Approximate values: calculated results with some random noise added.

The table lists the approximate dielectric-dependent hybrid+SOC conduction band offset of the second layer with respect to the first layer for the junction between β-Al1.25In0.25Ga0.5O3 and β-Ga2O3, coherently strained to (010)-oriented β-Al0.25Ga1.75O3 as -0.88 eV.
Within the approximate dielectric-dependent hybrid+SOC approximation, the conduction band offset of the second layer with respect to the first layer for the junction between PbHfO3 and PbHf0.25Zr0.75O3, coherently strained to (001)-oriented PrScO3 (remark: this method failed a lab check: barrier for electrons) takes the value -0.60 eV.
Approximate HSE06+SOC | InP/In0.8125Al0.1875As0.75P0.25 on InP(001) | conduction band offset of the second layer with respect to the first layer | -0.2 eV
Checked the approximate HSE06+SOC conduction band offset of the second layer with respect to the first layer for the junction between Ga0.8125Al0.1875As and GaAs, coherently strained to (110)-oriented GaAs and got about -0.2 eV.
Within the approximate HSE06+SOC approximation, the conduction band offset of the second layer with respect to the first layer for the junction between Si and Si0.75Ge0.21875Sn0.03125, coherently strained to (110)-oriented Si takes the value -0.2 eV.
Entry for AlN/In0.125Al0.5Ga0.375N on AlN(0001): approximate HSE06+SOC conduction band offset of the second layer with respect to the first layer = -1.38 eV.
If you need the conduction band offset of the second layer with respect to the first layer for the junction between GaSb and Ga0.25In0.75As, coherently strained to (001)-oriented Al0.3125Ga0.6875Sb, approximate HSE06+SOC gives about -0.69 eV.
At the approximate HSE06+SOC level, the conduction band offset of the second layer with respect to the first layer for In0.3125Ga0.6875As0.25P0.75/GaAs0.5P0.5 on GaAs(001) is about 0.24 eV.
For the junction between Ge0.9375Si0.0625 and Ga0.625In0.375P, coherently strained to (110)-oriented AlAs0.5P0.5 (remark: this method failed a lab check: barrier for electrons), the conduction band offset of the second layer with respect to the first layer expected from approximate HSE06+SOC is about 0.19 eV.
The approximate HSE06+SOC number for the conduction band offset of the second layer with respect to the first layer of the junction between AlAs and In0.375Al0.125Ga0.5P, coherently strained to (001)-oriented GaAs is 0.1 eV.
We report the approximate HSE06+SOC conduction band offset of the second layer with respect to the first layer for the junction between InP0.75As0.25 and Al0.6875In0.3125As, coherently strained to (001)-oriented InP as about 0.62 eV.
Note that the approximate HSE06+SOC conduction band offset of the second layer with respect to the first layer for the junction between Al0.5625Ga0.4375P0.6875Sb0.3125 and Ge0.90625Si0.09375, coherently strained to (110)-oriented Ge (remark: this method failed a lab check: barrier for electrons) is 0.1 eV.
Applied to the junction between Ge0.4375Si0.5625 and Sn0.09375Si0.90625, coherently strained to (110)-oriented Si0.5Ge0.5, approximate HSE06+SOC gives the conduction band offset of the second layer with respect to the first layer as -0.06 eV.
Our approximate HSE06+SOC estimate of the conduction band offset of the second layer with respect to the first layer for the junction between Cd0.8125Zn0.1875S and Ge, coherently strained to (110)-oriented Ge (remark: this method failed a lab check: barrier for electrons) is 0.74 eV.
